Machine-learning estimates, not calculations

Within ML-predicted r²SCAN+rVV10, P63/mmc Re(0001) on I-42d CuAlSe2(101) (remark: this method failed a lab check: work of separation) is found to have a W_sep of 1.8 J/m².
TiTc(100) (Pm-3m) on top of SmRh(100) (Pm-3m) was studied in ML-predicted r²SCAN+rVV10, where its W_sep equals 4.7 J/m².
Ba4Ta2O9(10-12) (P63/m) on top of CaTe(100) (Fm-3m) was studied in ML-predicted r²SCAN+rVV10, where its W_sep equals 0.7 J/m².
Zr3O(11-23) (R-3c) on top of GaAs(110) (F-43m) was studied in ML-predicted r²SCAN+rVV10 (remark: this method failed a lab check: work of separation), where its W_sep equals 2.4 J/m².